Estimates for ideal, clean interfaces

## Tl(0001) on TaN-ended Ta2N(−12−11) (ε-Fe2N structure)
surrogate r2SCAN+rVV10 results
remark: this method has passed no lab check, and failed one on pairs that react
work of interfacial separation per unit area: 1.67 J/m²

## body-centered cubic W(110) on cubic Ge(110)
surrogate r2SCAN+rVV10 results
remark: this method failed a lab check: work of separation
interface separation energy: 3.51 J/m²

## Cu(001) in contact with Ru-ended caesium chloride-structured RuSi(111)
surrogate r2SCAN+rVV10 results
remark: this method has passed no lab check, and failed one on pairs that react
work of interfacial separation per unit area: 3.19 J/m²

## hexagonal Nb₂AlC(101̄0) on tetragonal Ta₂B(101)
surrogate r2SCAN+rVV10 results
interface separation energy: 3.31 J/m²